Surrogate-model predictions for materials that may not exist (not calculations):

We ran ML-r2SCAN+rVV10 on Cs2Pb2S3 (R-3m) and found that its shear modulus of elasticity is 10.2 GPa.
When the (211) Sm₃PO₇ surface (I2₁3) is calculated with ML-r²SCAN (remark: 4f levels left out), the VBM depth below vacuum is 5.68 eV.